Formula & Theory & Remark & Young's modulus [GPa] \\
\hline
amorphous SiCNH (atomic ratio Si:C:N:H = 61:12:20:7, density 2.535 g/cm³) & ML-r2SCAN+rVV10 & a learned potential made the glass & 161 \\
amorphous Ta52Ti26Zr12Si10 oxide & ML-r2SCAN+rVV10 & a learned potential made the glass & 97 \\
amorphous Ca0.4Mo0.36H0.24 (density 2.363 g/cm³) & ML-r2SCAN+rVV10 & a learned potential made the glass & 53 \\
amorphous SiH (atomic ratio Si:H = 58:42, density 2.223 g/cm³) & ML-r2SCAN+rVV10 & a learned potential made the glass & 89 \\
amorphous Ta0.35Nb0.32Zr0.26Y0.07O2.3 & ML-r2SCAN+rVV10 & a learned potential made the glass & 94 \\
amorphous Co0.41Fe0.29B0.27Ta0.03 & ML-r²SCAN & a learned potential made the glass; the modulus is about 15% above a fully relaxed glass's & 198 \\
amorphous B0.43Ti0.39N0.18 (density 2.459 g/cm³) & ML-r2SCAN+rVV10 & a learned potential made the glass & 288 \\
amorphous Si0.83Al0.14B0.03Ox & ML-r2SCAN+rVV10 & a learned potential made the glass & 70 \\
amorphous Zn0.28In0.26Zr0.26Sn0.2O1.59 & ML-r2SCAN+rVV10 & a learned potential made the glass & 115 \\
amorphous Si76Bi14Ca10 oxide & ML-r2SCAN+rVV10 & a learned potential made the glass & 60 \\
amorphous Sr0.78Si0.22 & ML-r2SCAN+rVV10 & a learned potential made the glass & 20.3 \\
amorphous N0.49H0.25Ni0.2C0.06 (density 2.928 g/cm³) & ML-r2SCAN+rVV10 & a learned potential made the glass & 307 \\
amorphous W70Y12Al18 & ML-r²SCAN & a learned potential made the glass; the modulus is about 15% above a fully relaxed glass's & 153 \\
amorphous Nb0.47S0.37Te0.16 & ML-r2SCAN+rVV10 & a learned potential made the glass & 76 \\
amorphous La0.35Ta0.26Si0.25Hf0.14O1.96 & ML-r2SCAN+rVV10 & a learned potential made the glass & 85 \\
amorphous W64Hf36 oxide & ML-r2SCAN+rVV10 & a learned potential made the glass & 50.7 \\